Within ML-PBEsol+U, PdZrF₆·5H₂O (space group C2, no. 5) (remark: without LO-TO splitting) is found to have a maximum zone-center phonon frequency (no LO-TO splitting) of 3772 cm^-1.